Machine-learning estimates, not calculations

1. L12 ScRh3 (100) covered by orthorhombic copper germanium telluride (010): ML-predicted r2SCAN+rVV10 work of separation 2.51 J/m²
2. cubic lanthanum monotelluride (100) covered by hexagonal Ti2GaC (0001): ML-predicted r2SCAN+rVV10 work of separation 2.03 J/m²
3. fluorite-type mercuric fluoride (100) covered by hexagonal yttrium diboride (11-20): ML-predicted r2SCAN+rVV10 (remark: this method failed a lab check: work of separation) work of separation 4.17 J/m²
4. monoclinic titanium monoxide (201) covered by fcc copper (110): ML-predicted r2SCAN+rVV10 work of separation 2.39 J/m²
5. I-42d CuInSe2(103) on F-43m GaAs(110): ML-predicted r2SCAN+rVV10 work of separation 0.77 J/m²
6. P63/mmc Tm(10-10) on Fm-3m DyH2(110): ML-predicted r2SCAN+rVV10 work of separation 1.76 J/m²
7. I41/amd Mo2N(100) on P63/mmc V2AlC(0001): ML-predicted r2SCAN+rVV10 work of separation 4.99 J/m²
8. rhombohedral RbTbS2 (10-14) covered by tetragonal titanium aluminide (001): ML-predicted r2SCAN+rVV10 (remark: this method failed a lab check: work of separation) work of separation 1.8 J/m²
9. tetragonal platinum(II) sulfide (101) covered by cubic potassium hexachloroplatinate (100): ML-predicted r2SCAN+rVV10 work of separation 0.48 J/m²
10. cubic holmium oxide (110) covered by ferroelectric orthorhombic hafnium oxide (110): ML-predicted r2SCAN+rVV10 work of separation 3.2 J/m²
11. P-421c Pd4S(001) on P21212 Pd7Se4(100): ML-predicted r2SCAN+rVV10 work of separation 2.86 J/m²
12. rhombohedral boron subphosphide (01-12) covered by β-PbF2 (111): ML-predicted r2SCAN+rVV10 work of separation 1.77 J/m²
13. I-42d AgAlS2(101) on Fd-3m MgAl2O4(100): ML-predicted r2SCAN+rVV10 work of separation 1.98 J/m²
14. tetragonal strontium orthotitanate (001) covered by tetragonal hafnium dihydride (101): ML-predicted r2SCAN+rVV10 (remark: this method failed a lab check: work of separation) work of separation 0.97 J/m²
15. cubic lead sulfide (111) covered by hexagonal nickel antimonide (10-11): ML-predicted r2SCAN+rVV10 (remark: this method failed a lab check: work of separation) work of separation 0.93 J/m²
16. Cmc21 Ge2ON2(110) on Pnma AlO2H(100): ML-predicted r2SCAN+rVV10 work of separation 0.77 J/m²
17. monoclinic lutetium tantalate (010) covered by fcc silver (100): ML-predicted r2SCAN+rVV10 (remark: this method failed a lab check: work of separation) work of separation 0.58 J/m²
18. trigonal Ce2N2Se (01-11) covered by L10 NbIr (110): ML-predicted r2SCAN+rVV10 (remark: this method failed a lab check: work of separation) work of separation 2.74 J/m²
19. Pm-3m PrB6(111) on P6/mmm TiB2(0001): ML-predicted r2SCAN+rVV10 work of separation 4.16 J/m²
20. P21/c MoO2(10-1) on P63/mmc Mo2GaC(0001): ML-predicted r2SCAN+rVV10 work of separation 3.36 J/m²
21. MAX-phase Ti2GaN (0001) covered by orthorhombic vanadium monoboride (001): ML-predicted r2SCAN+rVV10 work of separation 5.09 J/m²
22. body-centered tetragonal indium (001) covered by rhombohedral titanium(III) oxide (11-20): ML-predicted r2SCAN+rVV10 work of separation 0.89 J/m²
23. tetragonal NiSi3P4 (100) covered by rock-salt potassium iodide (100): ML-predicted r2SCAN+rVV10 work of separation 0.27 J/m²
24. rhombohedral RbNdS2 (10-14) covered by orthorhombic niobium monoboride (001): ML-predicted r2SCAN+rVV10 (remark: this method failed a lab check: work of separation) work of separation 1.08 J/m²
25. P42/nmc Nb4O5(100) on Pm-3m VIr3(110): ML-predicted r2SCAN+rVV10 work of separation 4.47 J/m²
26. orthorhombic YGe (010) covered by fcc gold (110): ML-predicted r2SCAN+rVV10 work of separation 2.84 J/m²
27. CsCl-type PrCd (100) covered by tetragonal Nb5Se4 (110): ML-predicted r2SCAN+rVV10 work of separation 1.75 J/m²
28. tetragonal dysprosium oxytelluride (101) covered by marcasite-type copper diselenide (001): ML-predicted r2SCAN+rVV10 (remark: this method failed a lab check: work of separation) work of separation 0.73 J/m²
29. Ag(111) on BeO(11−20) (wurtzite structure): ML-predicted r2SCAN+rVV10 (remark: this method failed a lab check: a work of adhesion's change between two substrates) work of separation 0.51 J/m²
30. hexagonal vanadium phosphide (10-10) covered by B2 TiRe (100): ML-predicted r2SCAN+rVV10 work of separation 4.59 J/m²
31. δ-NbN (100) covered by tetragonal tantalum phosphide (101): ML-predicted r2SCAN+rVV10 work of separation 2.44 J/m²
32. tetragonal AgIn5Se8 (001) covered by pyrite-type platinum diarsenide (100): ML-predicted r2SCAN+rVV10 work of separation 0.61 J/m²